hexagonal CaCo₃ (0001) surface (P6₃/mcm)
functional: ML-r²SCAN
mean in-plane tensile surface stress: 2.01 N/m